These calculated values have been blurred a little, so none is exact

[approximate HSE06] Hf0.5Zr0.5O2 in hafnia's polar orthorhombic form, with Hf and Zr in alternate (001) planes, one F atom in place of a host O atom as a nearest neighbour of a single O vacancy: +1/0 level relative to the VBM = 4.8 eV
[approximate HSE06] wurtzite GaN, calcium atom occupying a gallium site next to the gallium vacancy (remark: Ca_Ga–v_Ga(-4) may not be converged; Ca_Ga–v_Ga can rearrange into a lower defect): binding energy (positive if they attract) (Ca_Ga(-1) + v_Ga(-3) → Ca_Ga–v_Ga(-4)) = -1.09 eV
[approximate HSE06] alpha-Al2O3 [R-3c], Ge on Al's site next to Hf on Al's site: charge-neutral pair binding energy = 2.75 eV
[approximate HSE06] 4H-SiC, As_Si-Cl_C pair: binding energy of the +3 complex = -0.38 eV
[approximate HSE06] monoclinic ZrO2 [P21/c], complex of N at a site normally held by O and substitutional Ti on the Zr site at nearest-neighbour separation (remark: N_O–Ti_Zr(+5) may not be converged): +5/+4 level below the conduction band minimum = 3.67 eV
[approximate HSE06] α-quartz SiO2 [P3221], Zr replacing a Si atom next to an O_i interstitial: defect-pair binding energy for Zr_Si(0) + O_i(0) → Zr_Si–O_i(0) = 0.1 eV
[approximate HSE06] wurtzite AlN, yttrium replacing an aluminum atom next to zinc at an aluminum site: binding energy (positive if they attract) (Y_Al(0) + Zn_Al(+1) → Y_Al–Zn_Al(+1)) = -0.12 eV
[approximate HSE06] In0.5Ga0.5As, with In and Ga in alternate (001) planes (the real alloy is mostly random), indium vacancy beside silicon substituting for indium (remark: v_In can rearrange into a lower defect): binding energy (positive if they attract) (Fermi level at the conduction band's bottom) = 0.51 eV
[approximate HSE06] β-Ga2O3, O monovacancy and the C_O substitutional defect on neighbouring sites (remark: C_O–v_O(+6) may not be converged; the host may rearrange around C_O–v_O(+6)): binding energy for C_O(+4) + v_O(+2) → C_O–v_O(+6) = -1.88 eV
[approximate HSE06] monoclinic HfO2, nearest-neighbor pair of N substituting for O and Lu on the Hf site: fixed-charge binding energy (q = -2) = -0.16 eV